Mg2AsWO6 [P1] by ML-r2SCAN+U and HSE06 => maximum longitudinal g coefficient 82 mV m/N
RbZn2(BO3)Cl2 [R32] by ML-r2SCAN => maximum longitudinal g coefficient 61 mV m/N
SrBa2MoN4 [Pmn21] by ML-r2SCAN => maximum longitudinal g coefficient 252 mV m/N
Ba4In6O13 [Iba2] by ML-r2SCAN => maximum longitudinal g coefficient 29 mV m/N
Ca2NiSi2O7 [P-421m] by ML-r2SCAN => maximum longitudinal g coefficient 20 mV m/N
CuNi2MoO6 [C2221] by ML-r2SCAN+U and HSE06 => maximum longitudinal g coefficient 10 mV m/N
Ba3Sb2As [P-62m] by ML-r2SCAN+rVV10 and r2SCAN => maximum longitudinal g coefficient 13 mV m/N
AgScTe2 [P212121] by ML-r2SCAN => maximum longitudinal g coefficient 12 mV m/N
AuInAl4Se8 [C2] by ML-r2SCAN => maximum longitudinal g coefficient 56 mV m/N
B12H22CaO14 [C2] by ML-r2SCAN+rVV10 and r2SCAN => maximum longitudinal g coefficient 134 mV m/N
La3GaSe6 [Cmc21] by ML-r2SCAN+rVV10 and r2SCAN => maximum longitudinal g coefficient 11 mV m/N
In2Mo6Se7 [R3] by ML-r2SCAN => maximum longitudinal g coefficient 77 mV m/N
Cd2SnSiP4 [I-4] by ML-r2SCAN => maximum longitudinal g coefficient 12 mV m/N
MgBe2Te3 [Cc] by ML-r2SCAN => maximum longitudinal g coefficient 16 mV m/N
Hf7MoO16 [P1] by ML-r2SCAN+U and HSE06 => maximum longitudinal g coefficient 17 mV m/N
Fe3P7WN5O21 [R3m] by ML-r2SCAN+U and HSE06 => maximum longitudinal g coefficient 51 mV m/N
Ca3SeS2 [Cc] by ML-r2SCAN => maximum longitudinal g coefficient 128 mV m/N
Sr5OS4 [I4] by ML-r2SCAN+rVV10 and r2SCAN => maximum longitudinal g coefficient 40 mV m/N
Bi2Te2S [R3m] by ML-r2SCAN+rVV10 and r2SCAN => maximum longitudinal g coefficient 86 mV m/N
Cu2ZnSiTe2O2 [C2] by ML-r2SCAN => maximum longitudinal g coefficient 39 mV m/N
MgCdSO [Pm] by ML-r2SCAN+rVV10 and r2SCAN => maximum longitudinal g coefficient 148 mV m/N
AgTaTeO6 [R3] by ML-r2SCAN => maximum longitudinal g coefficient 38 mV m/N
InCdSiF6 [P3m1] by ML-r2SCAN => maximum longitudinal g coefficient 187 mV m/N
GeAs2S6 [R3] by ML-r2SCAN+rVV10 and r2SCAN => maximum longitudinal g coefficient 43 mV m/N
Ba2CaSb2 [Cmc21] by ML-r2SCAN+rVV10 and r2SCAN => maximum longitudinal g coefficient 95 mV m/N
BaCo2F8 [C2] by ML-r2SCAN+U and HSE06 => maximum longitudinal g coefficient 131 mV m/N
SrCu2SnSe4 [C2] by ML-r2SCAN+rVV10 and r2SCAN => maximum longitudinal g coefficient 72 mV m/N
LuAl3S6 [R3] by ML-r2SCAN+rVV10 and r2SCAN => maximum longitudinal g coefficient 16 mV m/N
Sn(AlF6)F [P1] by ML-r2SCAN+rVV10 and r2SCAN => maximum longitudinal g coefficient 81 mV m/N
Rb2BaGeTe4 [I-42m] by ML-r2SCAN => maximum longitudinal g coefficient 171 mV m/N
MgTa2O6 [P321] by ML-r2SCAN+U and HSE06 => maximum longitudinal g coefficient 2 mV m/N
Y7CuO16 [P1] by ML-r2SCAN+U and HSE06 => maximum longitudinal g coefficient 75 mV m/N